Surrogate-model predictions

LiZn (100) grown on SrSe (100) was studied in surrogate r²SCAN+rVV10 (remark: this method failed a lab check: work of separation), where its work of separation (WoS) equals 0.7 J/m2.
P2/c GdTaO4(11-1) on P4/nmm LiOH(001) was studied in surrogate r²SCAN+rVV10, where its work of separation (WoS) equals 0.8 J/m2.
Within surrogate r²SCAN+rVV10, SrRuO3 (100) grown on Al (110) is found to have a work of separation (WoS) of 2.8 J/m2.
Within surrogate r²SCAN+rVV10, MoGe2 (101) grown on ZrTe (11-20) is found to have a work of separation (WoS) of 1.9 J/m2.
Within surrogate r²SCAN+rVV10, WSi2 (001) grown on Ti2AlC (0001) is found to have a work of separation (WoS) of 4.8 J/m2.
Au(111) on ZrSiO4(101) (zircon structure) was studied in surrogate r²SCAN+rVV10 (remark: this method failed a lab check: a work of adhesion's change between two substrates), where its interfacial cleavage energy equals 0.9 J/m2.
ZrS2 (0001) grown on SrCN2 (11-20) was studied in surrogate r²SCAN+rVV10, where its work of separation (WoS) equals 0.4 J/m2.
CuGaS2 (110) grown on CsS (101) was studied in surrogate r²SCAN+rVV10, where its work of separation (WoS) equals 0.3 J/m2.
Within surrogate r²SCAN+rVV10, Ti4O5 (100) grown on InVO4 (010) (remark: this method failed a lab check: work of separation) is found to have a work of separation (WoS) of 2.5 J/m2.
Within surrogate r²SCAN+rVV10, WN (10-10) grown on PtGe2 (101) is found to have a work of separation (WoS) of 1.3 J/m2.
the Co2Si-type Ni2Si (100)/Zn (0001) interface was studied in surrogate r²SCAN+rVV10 (remark: this method has passed no lab check, and failed one on pairs that react), where its interfacial cleavage energy equals 2.6 J/m2.
Within surrogate r²SCAN+rVV10, CoAl(110) on MoO2(100) (tugarinovite structure) (remark: this method has passed no lab check, and failed one on pairs that react) is found to have an interfacial cleavage energy of 2.2 J/m2.
PbS (100) grown on OsP2 (101) was studied in surrogate r²SCAN+rVV10, where its work of separation (WoS) equals 1.3 J/m2.
Within surrogate r²SCAN+rVV10, Yb (111) grown on AlPO4 (0001) (remark: this method failed a lab check: work of separation) is found to have a work of separation (WoS) of 2.2 J/m2.
Ru (0001) grown on Nb (110) was studied in surrogate r²SCAN+rVV10, where its work of separation (WoS) equals 5.5 J/m2.
WSi2 (001) grown on ZnSiN2 (100) was studied in surrogate r²SCAN+rVV10 (remark: this method failed a lab check: work of separation), where its work of separation (WoS) equals 2.7 J/m2.